Estimates, from a fitted model

For each compound: ML-estimated E_g [eV]; ML-estimated Debye θ [K]; ML-estimated volume per atom V₀ [Å³]; ML-estimated thermal conductivity λ [W/(m K)]; ML-estimated melting point [K]
TlTm0.9Gd0.1Se2, 1.5 179 28 0.90 1545
Sr<sub>3</sub>Se<sub>3</sub>BrO<sub>8</sub>, 4.3 282 16.8 1.39 1206
CS<sub>0.03</sub>Se<sub>0.97</sub>, 2.6 144 24 4.35 433
CSeS, 3.7 126 28 3.92 287
cesium beryllium tin sulfide Cs<sub>2</sub>Be<sub>3</sub>Sn<sub>2</sub>S<sub>8</sub>, 3.0 231 25 1.29 1173
PbSe0.93S0.07, 0.23 166 29 1.44 1308
BiTlSeO, 0.60 156 23 0.72 962
Na<sub>2</sub>Pb(HO)<sub>6</sub>, 3.6 348 9.8 2.14 700